Estimates for ideal, clean interfaces

Pmmn CuTe(001)/Fm-3m Cs2TeCl6(110) junction by ML-predicted r2SCAN+rVV10 (remark: this method failed a lab check: work of separation) -> separation work 0.16 J/m^2
Fm-3m La(100)/P6/mmm ScB2(10-11) junction by ML-predicted r2SCAN+rVV10 -> separation work 2.43 J/m^2
Pm-3m LuMg(100) on Im-3 IrAs3(100) by ML-predicted r2SCAN+rVV10 (remark: this method failed a lab check: work of separation) -> separation work 3.79 J/m^2
Pnnm NiSb2(010)/Fd-3m LuRh2(100) junction by ML-predicted r2SCAN+rVV10 -> separation work 3.05 J/m^2
P3121 IrGe4(10-10)/I4/mcm CoSn2(100) junction by ML-predicted r2SCAN+rVV10 -> separation work 1.6 J/m^2
P21/c Pd7Se2(10-1)/Pm-3n V3Ge(100) junction by ML-predicted r2SCAN+rVV10 -> separation work 4.05 J/m^2
Pm-3n Nb3Sn(100)/Fm-3m Rb2S(110) junction by ML-predicted r2SCAN+rVV10 (remark: this method failed a lab check: work of separation) -> separation work 1.15 J/m^2
I4/mmm NbPd3(001) on I-42m Cu2ZnGeSe4(101) by ML-predicted r2SCAN+rVV10 (remark: this method failed a lab check: work of separation) -> separation work 2.68 J/m^2
Im-3 CoSb3(110) on R-3m RbNdS2(10-14) by ML-predicted r2SCAN+rVV10 -> separation work 0.74 J/m^2
Fm-3m MgO(100)/P-3m1 Li2CeP2(0001) junction by ML-predicted r2SCAN+rVV10 -> separation work 0.53 J/m^2
Fm-3m LaTe(100) on P63/mmc Nd(0001) by ML-predicted r2SCAN+rVV10 -> separation work 1.14 J/m^2
I4/mmm Pt2Si(112)/Pmc21 ScAlN2(010) [wurtzite (10-10)] junction by ML-predicted r2SCAN+rVV10 (remark: this method failed a lab check: work of separation) -> separation work 2.4 J/m^2
Fm-3m Cu(111) on R-3m TlBiS2(10-14) by ML-predicted r2SCAN+rVV10 (remark: this method failed a lab check: work of separation) -> separation work 1.41 J/m^2
P6/mmm LaGa2(10-12) on P-6m2 TaN(10-10) by ML-predicted r2SCAN+rVV10 -> separation work 1.72 J/m^2
Fm-3m LaTe(100)/P4/mmm NbRu(111) junction by ML-predicted r2SCAN+rVV10 -> separation work 2.26 J/m^2
R-3m Bi(01-12) on R-3m NaHF2(11-20) by ML-predicted r2SCAN+rVV10 (remark: this method failed a lab check: work of separation) -> separation work 0.2 J/m^2